# Predictions of a model fitted to DFT (not first-principles results)

Formula & Space group & Functional & Estimated VBM–CBM gap [eV] \\
\hline
AlZn$_3$Ga$_2$Ag$_3$S$_9$ & C222$_1$ & ML-DD-RSH-CAM with spin-orbit coupling & 3.32 \\
Rb$_2$SeBr$_4$ & I4/mmm & ML-DFT-HSE06 & 2.86 \\
C$_{12}$H$_8$MnCd$_8$AgO$_4$ & C2/c & ML-DFT-HSE06 & 1.24 \\
Ca$_2$HfTi$_3$O$_{10}$ & I4$_1$/acd & ML-DFT-HSE06 & 4.19 \\